Estimates for ideal, clean interfaces

Task: estimate the ML-r2SCAN+rVV10 result for P63/mmc V2AlC(0001) on Pm-3m RuAl(111).
Answer: ideal work of separation 5.43 J/m^2

Task: estimate the ML-r2SCAN+rVV10 result for LiZn(111) [Fd-3m] on top of CoSi2(111) [Fm-3m].
Answer: ideal work of separation 2 J/m^2

Q: What does ML-r2SCAN+rVV10 give for Pt3Ge2(100) [Pnma] on top of La2SiO5(100) [P21/c] (remark: this method failed a lab check: work of separation)?
A: The ideal work of separation is 1.23 J/m^2.

Task: estimate the ML-r2SCAN+rVV10 result for MoSi2(110) [I4/mmm] on top of Ni(100) [Fm-3m].
Answer: ideal work of separation 4.54 J/m^2

Task: estimate the ML-r2SCAN+rVV10 result for TmN(100) [Fm-3m] on top of La2Sn2O7(100) [Fd-3m].
Answer: ideal work of separation 1.13 J/m^2

Q: What does ML-r2SCAN+rVV10 give for a Mo(110)/Li2O(110) (antifluorite structure) stack (remark: this method failed a lab check: a work of adhesion's change between two substrates)?
A: The ideal work of separation is 1.57 J/m^2.

Q: What does ML-r2SCAN+rVV10 give for Ni2Si(101) [Pnma] on top of GeS(100) [Pnma] (remark: this method failed a lab check: work of separation)?
A: The ideal work of separation is 1.59 J/m^2.

Q: What does ML-r2SCAN+rVV10 give for MgAg(100) [Pm-3m] on top of V3B4(001) [Immm]?
A: The ideal work of separation is 2.56 J/m^2.